{"compound": "ZnCN2", "space_group": "P63/mmc, #194", "system": "N_i", "method": "ML-HSE06", "remark": "further charges may be stable", "transition level above valence band (0/-1) [eV]": 1.56}
{"compound": "GeSiS3", "space_group": "P21/c, #14", "system": "N_Si", "method": "ML-r2SCAN+rVV10 with HSE06 band edges", "remark": "further charges may be stable", "transition level above valence band (0/-1) [eV]": 1.04}
{"compound": "Sn3O (01-12)", "space_group": "R-3c, #167", "method": "ML-PBEsol", "work function [eV]": 4.18}
{"compound": "amorphous Sn82Si12Ga6 oxide", "method": "ML-r2SCAN", "remark": "a learned potential made the glass", "static dielectric constant": 13.3}